Surrogate-model predictions

At the estimated r2SCAN+rVV10 level, Ti$_2$AlC (0001) (P6$_3$/mmc)/K$_3$Bi (0001) (P6$_3$/mmc) (remark: this method failed a lab check: work of separation) shows an ideal work of separation of 0.74 J m⁻².
According to estimated r2SCAN+rVV10, Nb$_3$Ge (100) (Pm-3n)/ScNbO$_4$ (110) (P2/c) (remark: this method failed a lab check: work of separation) has an ideal work of separation of 2.38 J m⁻².